Q: What does ML-r2SCAN+rVV10 with HSE06 band edges give for the Pm-3m PrMg(110)/P-3m1 HfS2(0001) interface (remark: this method failed a lab check; 4f levels left out)?
A: The electron barrier height is 0.21 eV.